Output of a DFT surrogate for possibly hypothetical materials (not first-principles results)

crystal & symmetry & theory & remark & predicted bandgap [eV] \\
\hline
Sm3HfPt2N3O6 & P21/c & ML-r2SCAN meta-GGA & 4f levels left out & 1.38 \\